Mg9O22 in P2_1 | ML-r2SCAN+U shifted to the HSE06 gap | direct-transition absorption onset at α = 10 × 10⁴ cm⁻¹: 6.1 eV
RbTlZnF6 in Pmn21 | ML-r2SCAN shifted to the HSE06 gap | direct-transition absorption onset at α = 10 × 10⁴ cm⁻¹: 5.6 eV
La2PF3 in P-3m1 | ML-r2SCAN shifted to the HSE06 gap | direct-transition absorption onset at α = 10 × 10⁴ cm⁻¹: 2.5 eV
silver lanthanum tungstate (LaAgW2O8) in P-1 | ML-r2SCAN shifted to the HSE06 gap | direct-transition absorption onset at α = 10 × 10⁴ cm⁻¹: 4.2 eV